Machine-learning estimates, not calculations

- monoclinic HfO₂ (#14), (Sc_Hf–Nᵢ) defect complex: estimated HSE06 (remark: shallow levels aren't counted) (0/2−) thermodynamic transition level below the conduction band edge 2.79 eV